ML estimates for known or invented materials:

P3RbAs2In2 in C2 was studied in ML-GW (G0W0@r2SCAN), where its estimated band gap E_g equals 1.7 eV.

Within ML-HSE06, monoclinic AgFeSi2O6 in #15 is found to have an estimated band gap E_g of 3.2 eV.

Within ML-HSE06, monoclinic Ag3AuIn2Ga2Te8 in #3 is found to have an estimated band gap E_g of 0.8 eV.

Within ML-HSE06, NaGeMo2As3O14 in P212121 is found to have an estimated band gap E_g of 3.2 eV.